Neural-network predictions for possibly hypothetical materials (not simulated directly).

formula  symmetry  case  functional  remark  result
SiSn (Sn content 6.25%)/SiGe (Ge content 93.75%) heterojunction, strained to Si0.6875Ge0.3125 (001)  -  -  ML-HSE06 + SOC  this method failed a lab check  VBO (Si0.9375Sn0.0625 relative to Si0.0625Ge0.9375) -0.7 eV
amorphous gallium-silicon-antimony (27 at.% Ga, 25 at.% Si and 48 at.% Sb)  -  -  ML-r²SCAN  a learned potential made the glass  static dielectric constant 21
ordered In0.5Ga1.5O3  No. 2  Rh_In defect  ML-HSE06  further charges may be stable  (−/0) defect level above the top of the valence band 3.6 eV
BaMg5Ge2Pd18Pt3  No. 123  -  ML-r²SCAN  -  ΔE_f -0.5 eV per atom